Estimates for ideal, clean interfaces

Pnma LaCrO3(001) on P-4m2 InGaP2(112) [zincblende (110)] by ML-estimated r²SCAN+rVV10 => work of separation 1.61 J/m²
C2/m Ta2Te3(20-1) on P-3m1 SrZn2P2(0001) by ML-estimated r²SCAN+rVV10 (remark: this method failed a lab check: work of separation) => work of separation 0.4 J/m²
P-6m2 NbN(10-10) on I4/mmm Ca2ZnN2(001) by ML-estimated r²SCAN+rVV10 (remark: this method failed a lab check: work of separation) => work of separation 0.97 J/m²
orthorhombic titanium monosilicide (001) on tetragonal NbPd3(101) by ML-estimated r²SCAN+rVV10 => work of separation 3.9 J/m²
cubic radium(110) on orthorhombic titanium monoboride (001) by ML-estimated r²SCAN+rVV10 => work of separation 1.65 J/m²
hexagonal tungsten mononitride (10-10) on hexagonal Ti2AlC(0001) by ML-estimated r²SCAN+rVV10 => work of separation 4.6 J/m²
Fm-3m LaMg3(100) on Im-3m Cs(100) by ML-estimated r²SCAN+rVV10 => work of separation 0.46 J/m²
Fm-3m Cu(111) on C2/m NbSb2(20-1) by ML-estimated r²SCAN+rVV10 => work of separation 2.22 J/m²
cubic palladium(110) on cubic chromium nitride (100) by ML-estimated r²SCAN+rVV10 (remark: this method failed a lab check: work of separation) => work of separation 2.47 J/m²
cubic PrPt2(100) on cubic cobalt disilicide (110) by ML-estimated r²SCAN+rVV10 => work of separation 3.41 J/m²
cubic iron(II,III) oxide (111) on orthorhombic calcium orthostannate (010) by ML-estimated r²SCAN+rVV10 (remark: this method failed a lab check: work of separation) => work of separation 1.88 J/m²
hexagonal AlTi4N3(0001) on monoclinic zinc pyrovanadate (021) by ML-estimated r²SCAN+rVV10 (remark: this method failed a lab check: work of separation) => work of separation 4.16 J/m²
cubic ScPd3(110) on hexagonal rhenium(10-11) by ML-estimated r²SCAN+rVV10 => work of separation 4.19 J/m²
P-6m2 WC(11-20) on I4/mmm Dy2O2Te(101) by ML-estimated r²SCAN+rVV10 (remark: this method failed a lab check: work of separation) => work of separation 1.77 J/m²
tetragonal molybdenum disilicide (110) on tetragonal yttrium disilicide (001) by ML-estimated r²SCAN+rVV10 => work of separation 2.53 J/m²
Fm-3m VH2(110) on Pnma LaLuO3(100) by ML-estimated r²SCAN+rVV10 (remark: this method failed a lab check: work of separation) => work of separation 1.88 J/m²
Pm-3m MgAu(111) on Pm-3m BaMoO3(110) by ML-estimated r²SCAN+rVV10 => work of separation 1.19 J/m²
orthorhombic magnesium tetraboride (101) on trigonal CaZn2As2(10-11) by ML-estimated r²SCAN+rVV10 => work of separation 1.37 J/m²
cubic zinc selenide (111)B on tetragonal CaGeN2(110) by ML-estimated r²SCAN+rVV10 => work of separation 1.07 J/m²
hexagonal cobalt(10-11) on cubic zirconium carbide (100) by ML-estimated r²SCAN+rVV10 => work of separation 3 J/m²
Pm-3m HfRu(100) on Fm-3m TaC(100) by ML-estimated r²SCAN+rVV10 => work of separation 5.3 J/m²
cubic iron(II,III) oxide (100) on tetragonal copper cadmium germanium selenide (001) by ML-estimated r²SCAN+rVV10 (remark: this method failed a lab check: work of separation) => work of separation 0.81 J/m²
titanium disilicide (010) (Cmcm) on tetragonal tin(110) by ML-estimated r²SCAN+rVV10 => work of separation 1.98 J/m²
cubic thorium(100) on trigonal germanium dioxide (01-11) by ML-estimated r²SCAN+rVV10 (remark: this method failed a lab check: work of separation) => work of separation 3.58 J/m²